{"formula": "a-SiO2/a-HfO2 heterostructure with a ternary oxide interlayer of 50 cation% Pb and 50 cation% Y", "xc": "ML-DFT (r2SCAN)", "remark": "a learned potential made the glass; this method failed a lab check; the HfO2 is largely crystalline", "ΔVt [V]": -0.692}
{"formula": "a-SiO2/a-HfO2 heterostructure with a ternary oxide interlayer of 75 cation% Ac and 25 cation% Sr", "xc": "ML-DFT (r2SCAN)", "remark": "a learned potential made the glass; this method failed a lab check; the HfO2 is largely crystalline", "ΔVt [V]": -0.756}
{"formula": "a-SiO2/a-HfO2 heterostructure with a ternary oxide interlayer of 75 cation% Pr and 25 cation% Sc", "xc": "ML-DFT (r2SCAN)", "remark": "a learned potential made the glass; this method failed a lab check; the HfO2 is largely crystalline", "ΔVt [V]": -0.518}
{"formula": "a-SiO2/a-HfO2 heterostructure with a ternary oxide interlayer of 75 cation% Te and 25 cation% Sr", "xc": "ML-DFT (r2SCAN)", "remark": "a learned potential made the glass; this method failed a lab check; the HfO2 is largely crystalline", "ΔVt [V]": -0.893}
{"formula": "amorphous SiO2–HfO2 dielectric stack whose Bi–Sr–O interlayer contains 10.9×10¹⁴ cations per square centimetre (50% Bi and 50% Sr)", "xc": "ML-DFT (r2SCAN)", "remark": "a learned potential made the glass; this method failed a lab check; the HfO2 is largely crystalline", "ΔVt [V]": -1.039}
{"formula": "a-SiO2/a-HfO2 heterostructure with a ternary oxide interlayer of 50 cation% La and 50 cation% Tc", "xc": "ML-DFT (r2SCAN)", "remark": "a learned potential made the glass; this method failed a lab check; the HfO2 is largely crystalline", "ΔVt [V]": -0.470}
{"formula": "amorphous SiO2/HfO2 with an oxide layer of 50% La and 50% Ta", "xc": "ML-DFT (r2SCAN)", "remark": "a learned potential made the glass; this method failed a lab check; the HfO2 is largely crystalline", "ΔVt [V]": -0.363}
{"formula": "a-SiO2/a-HfO2 heterostructure with a ternary oxide interlayer of 50 cation% Eu and 50 cation% Gd", "xc": "ML-DFT (r2SCAN)", "remark": "a learned potential made the glass; this method failed a lab check; the HfO2 is largely crystalline", "ΔVt [V]": -0.451}
{"formula": "a-SiO2/a-HfO2 heterostructure with a ternary oxide interlayer of 75 cation% Ce and 25 cation% Y", "xc": "ML-DFT (r2SCAN)", "remark": "a learned potential made the glass; this method failed a lab check; the HfO2 is largely crystalline", "ΔVt [V]": -0.459}
{"formula": "a-SiO2/a-HfO2 heterostructure with a ternary oxide interlayer of 50 cation% Ba and 50 cation% Hg", "xc": "ML-DFT (r2SCAN)", "remark": "a learned potential made the glass; this method failed a lab check; the HfO2 is largely crystalline", "ΔVt [V]": -1.173}
{"formula": "amorphous SiO2/HfO2 with an oxide layer of Cs, at 3.6×10¹⁴ cations/cm²", "xc": "ML-DFT (r2SCAN)", "remark": "a learned potential made the glass; this method failed a lab check; the HfO2 is largely crystalline", "ΔVt [V]": -2.185}
{"formula": "amorphous SiO2/HfO2 with an oxide layer of 75% Yb and 25% Pm", "xc": "ML-DFT (r2SCAN)", "remark": "a learned potential made the glass; this method failed a lab check; the HfO2 is largely crystalline", "ΔVt [V]": -0.340}
{"formula": "a-SiO2/a-HfO2 heterostructure with a ternary oxide interlayer of 75 cation% Nd and 25 cation% Pr", "xc": "ML-DFT (r2SCAN)", "remark": "a learned potential made the glass; this method failed a lab check; the HfO2 is largely crystalline", "ΔVt [V]": -0.590}
{"formula": "a-SiO2/a-HfO2 heterostructure with a ternary oxide interlayer of 75 cation% Sn and 25 cation% Ho", "xc": "ML-DFT (r2SCAN)", "remark": "a learned potential made the glass; this method failed a lab check; the HfO2 is largely crystalline", "ΔVt [V]": -0.090}
{"formula": "a-SiO2/a-HfO2 heterostructure with a ternary oxide interlayer of 50 cation% Sn and 50 cation% Yb", "xc": "ML-DFT (r2SCAN)", "remark": "a learned potential made the glass; this method failed a lab check; the HfO2 is largely crystalline", "ΔVt [V]": -0.111}
{"formula": "a-SiO2/a-HfO2 heterostructure with a ternary oxide interlayer of 75 cation% Na and 25 cation% Ge", "xc": "ML-DFT (r2SCAN)", "remark": "a learned potential made the glass; this method failed a lab check; the HfO2 is largely crystalline", "ΔVt [V]": -1.225}
{"formula": "amorphous SiO2/HfO2 interface modified by a layer of vanadium oxide", "xc": "ML-DFT (r2SCAN)", "remark": "a learned potential made the glass; this method failed a lab check; the HfO2 is largely crystalline", "ΔVt [V]": -0.233}
{"formula": "a-SiO2/a-HfO2 heterostructure with a ternary oxide interlayer of 75 cation% Sc and 25 cation% Ga", "xc": "ML-DFT (r2SCAN)", "remark": "a learned potential made the glass; this method failed a lab check; the HfO2 is largely crystalline", "ΔVt [V]": -0.092}
{"formula": "a-SiO2/a-HfO2 heterostructure with a ternary oxide interlayer of 50 cation% Mo and 50 cation% Be", "xc": "ML-DFT (r2SCAN)", "remark": "a learned potential made the glass; this method failed a lab check; the HfO2 is largely crystalline", "ΔVt [V]": -0.022}
{"formula": "a-SiO2/a-HfO2 heterostructure with a ternary oxide interlayer of 75 cation% Ag and 25 cation% Y", "xc": "ML-DFT (r2SCAN)", "remark": "a learned potential made the glass; this method failed a lab check; the HfO2 is largely crystalline", "ΔVt [V]": -0.892}
{"formula": "a-SiO2/a-HfO2 heterostructure with a ternary oxide interlayer of 50 cation% Ca and 50 cation% Ba", "xc": "ML-DFT (r2SCAN)", "remark": "a learned potential made the glass; this method failed a lab check; the HfO2 is largely crystalline", "ΔVt [V]": -1.165}
{"formula": "a-SiO2/a-HfO2 heterostructure with a ternary oxide interlayer of 50 cation% Sr and 50 cation% Ce", "xc": "ML-DFT (r2SCAN)", "remark": "a learned potential made the glass; this method failed a lab check; the HfO2 is largely crystalline", "ΔVt [V]": -0.727}
{"formula": "a-SiO2/a-HfO2 heterostructure with a ternary oxide interlayer of 75 cation% Ra and 25 cation% Sc", "xc": "ML-DFT (r2SCAN)", "remark": "a learned potential made the glass; this method failed a lab check; the HfO2 is largely crystalline", "ΔVt [V]": -0.915}
{"formula": "a-SiO2/a-HfO2 heterostructure with a ternary oxide interlayer of 50 cation% Lu and 50 cation% Ti", "xc": "ML-DFT (r2SCAN)", "remark": "a learned potential made the glass; this method failed a lab check; the HfO2 is largely crystalline", "ΔVt [V]": -0.091}
{"formula": "amorphous SiO2/HfO2 with an oxide layer of 50% Yb and 50% Ti", "xc": "ML-DFT (r2SCAN)", "remark": "a learned potential made the glass; this method failed a lab check; the HfO2 is largely crystalline", "ΔVt [V]": -0.092}
{"formula": "amorphous SiO2/HfO2 with an oxide layer of 75% Ti and 25% B", "xc": "ML-DFT (r2SCAN)", "remark": "a learned potential made the glass; this method failed a lab check; the HfO2 is largely crystalline", "ΔVt [V]": -0.097}
{"formula": "a-SiO2/a-HfO2 heterostructure with a ternary oxide interlayer of 75 cation% Tb and 25 cation% Po", "xc": "ML-DFT (r2SCAN)", "remark": "a learned potential made the glass; this method failed a lab check; the HfO2 is largely crystalline", "ΔVt [V]": -0.698}
{"formula": "amorphous SiO2/HfO2 with an oxide layer of 75% Al and 25% Bi", "xc": "ML-DFT (r2SCAN)", "remark": "a learned potential made the glass; this method failed a lab check; the HfO2 is largely crystalline", "ΔVt [V]": -0.133}
{"formula": "a-SiO2/a-HfO2 heterostructure with a ternary oxide interlayer of 75 cation% Al and 25 cation% Pr", "xc": "ML-DFT (r2SCAN)", "remark": "a learned potential made the glass; this method failed a lab check; the HfO2 is largely crystalline", "ΔVt [V]": -0.139}
{"formula": "a-SiO2/a-HfO2 heterostructure with a ternary oxide interlayer of 75 cation% Po and 25 cation% Ta", "xc": "ML-DFT (r2SCAN)", "remark": "a learned potential made the glass; this method failed a lab check; the HfO2 is largely crystalline", "ΔVt [V]": -0.865}
{"formula": "amorphous SiO2–HfO2 dielectric stack whose Al–Yb–O interlayer contains 3.6×10¹⁴ cations per square centimetre (50% Al and 50% Yb)", "xc": "ML-DFT (r2SCAN)", "remark": "a learned potential made the glass; this method failed a lab check; the HfO2 is largely crystalline", "ΔVt [V]": -0.084}
{"formula": "a-SiO2/a-HfO2 heterostructure with a ternary oxide interlayer of 75 cation% Gd and 25 cation% Te", "xc": "ML-DFT (r2SCAN)", "remark": "a learned potential made the glass; this method failed a lab check; the HfO2 is largely crystalline", "ΔVt [V]": -0.466}